Estimated by a model fitted to DFT

Formula; Functional; Remark; Work of separation [J/m²]
SrMg2Bi2(0001) on top of cubic CuI(110); ML-predicted r2SCAN+rVV10; -; 0.49
R3m BaTiO3(11-20) on I4/mmm Bi2O2Se(103); ML-predicted r2SCAN+rVV10; -; 0.95
SrTl(110) on top of Ni(111); ML-predicted r2SCAN+rVV10; -; 2.48
ZrIr3(100) on top of Pb2ZrTiO6(100) [perovskite (110)]; ML-predicted r2SCAN+rVV10; this method failed a lab check: work of separation; 2.54
PtTe2(0001) on top of Ba3Nb2O8(0001); ML-predicted r2SCAN+rVV10; this method failed a lab check: work of separation; 0.3
I4/mmm OsAl2(001) on P-421m BaS3(001); ML-predicted r2SCAN+rVV10; -; 1.76
VN(100) on top of Nb3Au(100); ML-predicted r2SCAN+rVV10; -; 2.75
Na(110) on CeO2(111) (fluorite structure); ML-predicted r2SCAN+rVV10; this method failed a lab check: a work of adhesion's change between two substrates; 1.24
Im-3m Mo(110) on C2/m TaAs2(10-1); ML-predicted r2SCAN+rVV10; -; 3.02
YCuO2(11-20) on top of SrN6(001); ML-predicted r2SCAN+rVV10; -; 1.02
Nb2GaC(10-10) on top of Pd3S(110); ML-predicted r2SCAN+rVV10; -; 2.61
WS2(0001) on top of AgScO2(11-20); ML-predicted r2SCAN+rVV10; -; 0.45